Learned estimates of DFT results for real and hypothetical materials (not simulated directly):

| Compound | Space group | Theory | Result |
|---|---|---|---|
| Na2In2GaSnAs5 | P-42_1m, No. 113 | ML-r2SCAN+rVV10 | shear modulus G 23.0 GPa |
| CsBe2Cl5 | C2, No. 5 | ML-r2SCAN+rVV10 | electron effective mass m* 0.47 m₀ |